## TiPbAs (P-62m)
ML-r2SCAN results
elastic modulus c12: 55 GPa

## monoclinic Co3 F5 O1 (Cm)
ML-r²SCAN+U results
elastic modulus c12: 82 GPa